Machine-learning estimates, not calculations

1. cubic Mg2Sn(110)/orthorhombic InOF(011) interface: ML-r2SCAN+rVV10 work of separation 1.7 J/m²
2. interface between Nb(110) and GeO2(100) (rutile structure): ML-r2SCAN+rVV10 (remark: this method failed a lab check: a work of adhesion's change between two substrates) work of separation 3.64 J/m²